Machine-learning estimates for materials that may not exist (not first-principles results):

ML-HSE06 run on CuSb2F12 in P-1 finished: predicted band gap = 4.69 eV
ML-HSE06 run on CuMg4Zn12Be2AlBi20 in #1 finished: predicted band gap = 0.00 eV
ML-HSE06 run on LiSr2(SeO4)2(OH) in P3121 finished: predicted band gap = 5.88 eV
ML-HSE06 run on NaPb2NpO6 in #14 finished: predicted band gap = 2.26 eV
ML-HSE06 run on MgAl2Se4 in #111 finished: predicted band gap = 3.04 eV
ML-HSE06 run on Hf2OBr5 in #12 finished: predicted band gap = 1.67 eV
ML-HSE06 run on ThMgIn2 in P4/mmm finished: predicted band gap = 0.00 eV
ML-HSE06 run on MoRuPt3Rh7 in P-1 finished: predicted band gap = 0.00 eV
ML-HSE06 run on Be6GeO8 in P-42m finished: predicted band gap = 6.99 eV
ML-HSE06 run on MgSr2Tc2O7 in I4/mmm finished: predicted band gap = 2.83 eV
ML-HSE06 run on K3LaO3 in #176 finished: predicted band gap = 3.18 eV
ML-DD-r2SCANH with spin-orbit coupling run on strontium pyroarsenate (Sr2As2O7) in #15 finished: predicted band gap = 7.75 eV
ML-HSE06 run on HgBeCr4S8 in #216 finished: predicted band gap = 2.05 eV
ML-HSE06 run on Tm2Ge3Te6 in #5 (remark: 4f levels left out) finished: predicted band gap = 1.27 eV
ML-HSE06 run on C5H4 in #6 finished: predicted band gap = 3.79 eV
ML-HSE06 run on BaY2SnHAsO2F2 in #160 finished: predicted band gap = 1.91 eV